Machine-learning estimates, not calculations

According to surrogate r2SCAN+rVV10, rhombohedral RbDyO<sub>2</sub>(10-11) with a tetragonal Sr<sub>2</sub>TiO<sub>4</sub>(110) overlayer has a work of separation W<sub>sep</sub> of 0.7 J/m². According to surrogate r2SCAN+rVV10, hexagonal NiSb(10-11) with a monoclinic Ni<sub>3</sub>Sn<sub>4</sub>(001) overlayer has a work of separation W<sub>sep</sub> of 3 J/m². According to surrogate r2SCAN+rVV10, trigonal ThCu<sub>2</sub>P<sub>2</sub>(0001) with a cubic Al(100) overlayer (remark: this method failed a lab check: work of separation) has a work of separation W<sub>sep</sub> of 1.5 J/m². According to surrogate r2SCAN+rVV10, P4/mmm MnIr(110) on Pnma HfSi(001) has a work of separation W<sub>sep</sub> of 4.3 J/m². At the surrogate r2SCAN+rVV10 level, P4132 Ta3Al2C(100) on Pnma Pt2Ge3(201) shows a work of separation W<sub>sep</sub> of 3.3 J/m². At the surrogate r2SCAN+rVV10 level, tetragonal Ba4Sb2O(001) on a cubic Cs2PtCl6(111) substrate shows a work of separation W<sub>sep</sub> of 0.5 J/m². According to surrogate r2SCAN+rVV10, orthorhombic SrSi<sub>6</sub>N<sub>8</sub>(100) with a rhombohedral KErTe<sub>2</sub>(10-14) overlayer has a work of separation W<sub>sep</sub> of 1.3 J/m². At the surrogate r2SCAN+rVV10 level, rhombohedral B<sub>13</sub>C<sub>2</sub>(0001) with a cubic SrHg(111) overlayer shows a work of separation W<sub>sep</sub> of 2.6 J/m².